Properties predicted by machine learning for real and hypothetical materials

[ML-r²SCAN] rhombohedral NbTa2C2 (R-3m): shear modulus of elasticity = 165 GPa
[ML-r²SCAN] tetragonal HfOSe (P4/nmm): shear modulus of elasticity = 75 GPa
[ML-r²SCAN] monoclinic Cs4Pb3Mn3Si2S12 (C2/c): shear modulus of elasticity = 11.9 GPa
[ML-r²SCAN] tetragonal UHfC2 (P4/mmm): shear modulus of elasticity = 128 GPa
[ML-r²SCAN] Sc10Bi3O3 (P-62m): shear modulus of elasticity = 45.5 GPa
[ML-r²SCAN] triclinic Ir33Ag7 (P1): shear modulus of elasticity = 129 GPa
[ML-r²SCAN] rhombohedral Mg2W5 (R-3m): shear modulus of elasticity = 76 GPa
[ML-PBEsol] orthorhombic In2Sn3Bi2 (Pnnm): shear modulus of elasticity = 11.3 GPa
[ML-r2SCAN+rVV10] cubic Si4CS6 (F-43m): shear modulus of elasticity = 54 GPa
[ML-PBEsol] BaHf3 (P-3): shear modulus of elasticity = 18.9 GPa
[ML-r2SCAN+rVV10] monoclinic Cs2BeI4 (P21/m): shear modulus of elasticity = 5.2 GPa
[ML-r²SCAN] monoclinic Mg3Ta4P4Ru (C2/c): shear modulus of elasticity = 74 GPa
[ML-r²SCAN] Ba2Rh6SnAs (R-3): shear modulus of elasticity = 30.4 GPa
[ML-r²SCAN] orthorhombic BaSr3Hg2As6 (Pmmm): shear modulus of elasticity = 23.4 GPa
[ML-r²SCAN] tetragonal V2MoGe2 (P4/mbm): shear modulus of elasticity = 91 GPa
[ML-r2SCAN+U] triclinic SbCoVO5 (P-1): shear modulus of elasticity = 35.6 GPa
[ML-r²SCAN] orthorhombic Mg2CdTe3 (Cmc21): shear modulus of elasticity = 13.4 GPa
[ML-r2SCAN+rVV10] orthorhombic KPSeS2 (Immm): shear modulus of elasticity = 7.5 GPa
[ML-r²SCAN] orthorhombic MgGaSbS (Pnma): shear modulus of elasticity = 25.0 GPa
[ML-r²SCAN] monoclinic Sb4Se12S4I3F (Cm): shear modulus of elasticity = 6.3 GPa
[ML-r²SCAN] monoclinic Pa2CuNi3PdAu3 (P21/m): shear modulus of elasticity = 47.3 GPa
[ML-r²SCAN] cubic Ba9La3V4Sb2C2 (Fm-3m): shear modulus of elasticity = 16.4 GPa
[ML-r²SCAN] tetragonal Rh4Be3 (I4/mmm): shear modulus of elasticity = 114 GPa
[ML-r²SCAN] LaCu3Sn2 (Cmmm): shear modulus of elasticity = 43.6 GPa